Learned estimates of DFT results for known or invented materials (not first-principles results):

Formula	Symmetry	Method	Result
Ba1 C2	C2/c	ML-DFT (r2SCAN)	electronic dielectric permittivity ε_el (r2SCAN meta-GGA) 3.43
Cl1 O12 P3 Sr5	R3	ML-DFT (r2SCAN)	electronic dielectric constant 2.75
CsCrF3	I4/mcm	ML-hybrid DFT (HSE06)	electronic dielectric constant 2.44
K1 N2 O8 V1	C2/m	ML-hybrid DFT (HSE06)	electronic dielectric constant 2.87
C3 Ca2 Ni1 O9	P31c	ML-DFT (r2SCAN)	electronic dielectric permittivity ε_el (r2SCAN meta-GGA) 2.85
hexagonal Cs2NaGaF6	-	ML-hybrid DFT (HSE06)	electronic dielectric constant 2.16
Ge1 S1	Cmcm	ML-HSE06, on the structure from rev-vdW-DF2	high-frequency dielectric constant (HSE06) 14.8
AgGa3As2Te2	P-4m2	ML-HSEsol	electronic dielectric constant 10.1
Li1 O6 V1 W1	P42nm	ML-DFT (r2SCAN)	electronic dielectric permittivity ε_el (r2SCAN meta-GGA) 6.38
Mo2 O9 Sc2	P-42m	ML-hybrid DFT (HSE06)	electronic dielectric constant 3.73
As2 O9 W2	Cc	ML-hybrid DFT (HSE06)	electronic dielectric constant 4.28
Cs2ThS3	C2/m	ML-hybrid DFT (HSE06)	electronic dielectric constant 4.13